formula, symmetry, system, theory, directionally averaged tensile surface stress [N/m]
YCo2Al, Fm-3m, (111) surface, ML-DFT-r2SCAN, 2.29
LaTeAl2, P4/nmm, (001)-oriented surface, ML-r²SCAN+rVV10, 0.75
Ag3Al3Te4Se2, I-42d, (102)-oriented surface, ML-DFT-r2SCAN, 0.46
SbF5Se, P-1, (010)-oriented surface, ML-DFT-r2SCAN, 0.12
SrSe, Pm-3m, (210) surface, ML-r²SCAN+rVV10, 0.74
tantalum molybdenum nitride Ta4MoN4, I4/m, (110)-oriented surface, ML-DFT-r2SCAN, 1.10
MoRhPd intermetallic, I4mm, (100)-oriented surface, ML-DFT-r2SCAN, 2.11
ScV2Sn5 intermetallic, I4/mmm, (101)-oriented surface, ML-DFT-r2SCAN, 1.34